Surrogate-model predictions

With estimated r2SCAN+rVV10, we obtain for hexagonal Ru2B3(10-11) on top of hexagonal Tc(10-11) a work of interfacial separation of 5.66 J m-2.